Calculated results with some random noise added

With approximate HSE06, we obtain for the complex formed by Hf on the Ga site and In on the Ga site (HfGa–InGa) in beta-gallium(III) oxide (C2/m) a binding energy (($\mathrm{Hf_{Ga}}$-$\mathrm{In_{Ga}}$)$^{+}$ formed from $\mathrm{Hf_{Ga}}^{+}$ + $\mathrm{In_{Ga}}^{0}$, positive means attraction) of 0.1 eV.